Properties predicted by machine learning for known or invented materials (not calculations).

crystal & symmetry & functional & result \\
\hline
BaSr$_{2}$(O$_{2}$)$_{3}$ & P$\bar{1}$ & ML-DFT-r2SCAN & hole mass 3.6 m0 \\
Rb$_{2}$MgAsH & P2$_{1}$/m & ML-DFT-r2SCAN & hole mass 2.47 m0 \\
SiPSe & P2$_{1}$/c & ML-r2SCAN+rVV10 & hole mass 1.24 m0 \\
TlBa2SmCu2O7 & P4/mmm & ML-DFT-r2SCAN & hole mass 0.49 m0 \\
N$_{30}$H$_{34}$ & P$\bar{1}$ & ML-r2SCAN+rVV10 & hole mass 12.7 m0 \\
EuTiSi$_{6}$SbO$_{14}$ & P312 & ML-DFT-r2SCAN & hole mass 17.5 m0 \\
Ca3HfPb2O9 & P-3m1 & ML-DFT-r2SCAN & hole mass 1.83 m0 \\
Hg7P6Br4 & P21/c & ML-DFT-r2SCAN & hole mass 1.14 m0 \\
Li$_{3}$GdI$_{3}$Br$_{3}$ & R3 & ML-r2SCAN+rVV10, without spin-orbit coupling, averaged at 300 K, over all directions & avg. m$_{h}$* 1.51 m0 \\
Cs2NaAmBr6 & Fm-3m & ML-r2SCAN+rVV10, without spin-orbit coupling, averaged at 300 K, over all directions & avg. m$_{h}$* 4.7 m0 \\
Mn$_{3}$TlZn$_{3}$Se$_{6}$ClO$_{22}$ & Cc & ML-r2SCAN+U & hole mass 16.0 m0 \\
GeSb2PdPbCl2O6 & P21 & ML-DFT-r2SCAN & hole mass 3.3 m0 \\
Bi$_{2}$TeSI$_{2}$ & Pm & ML-r2SCAN+rVV10 & hole mass 1.32 m0 \\
CrSnGeBiSe$_{5}$ & P2$_{1}$/c & ML-r2SCAN+rVV10 & hole mass 0.56 m0 \\
LaSnF$_{7}$ & P2$_{1}$ & ML-DFT-r2SCAN & hole mass 21.1 m0 \\
Y$_{3}$MnCd$_{2}$O$_{9}$ & P$\bar{1}$ & ML-DFT-r2SCAN & hole mass 5.0 m0 \\